Estimates, from a fitted model

compound | ML-estimated C_11 [GPa]
MoC: 618
NbAl1.67Cu0.33: 284
CsCuF3: 48.8
CsMg0.04Cd0.96F3: 106
NiI: 52
AgCaF3: 122
Tl2Rh3Br11: 32.7
WS1.9O0.1: 258
CdS0.95P0.05F0.06: 81
Ba0.2Cd0.8I2: 31.0
PbMg0.31Nb0.69O3: 151
Sc4Si3: 193
NbVSb: 210
Tl3Br2Cl: 38.6
Tb2Pt2S7: 129
Zn0.74Fe0.18Mg0.0344Ni0.0456Al2O4: 288
Ba(AsF6)2: 31.3
Os0.4Ir0.6O2: 372
Co0.3Pd1.7Zn11: 167
NaTbPrNbO6: 201
B2Ru2O7: 425
Au0.03Cu0.97: 173
CSe: 9.5
Cu0.96Au0.04: 175
TlFeF3: 119
GeCoIr: 299
Pt0.4Co2.6: 282
Rb2AsTi(PO4)3: 106
Li4PbSe3 (P4/ncc): 59
RbCo2Br5: 29.8
CeIn: 75
Na6Al3As5: 66